Within ML-r2SCAN+rVV10, C7H9N2O4P (Pbam, #55) is found to have a linear pressure coefficient of Eg of -79 meV/GPa. FrKTeF6 (P-1) was studied in ML-r2SCAN+SOC, where its coefficient α of the SOC-induced valence-band spin splitting equals 0.0000 eV Å.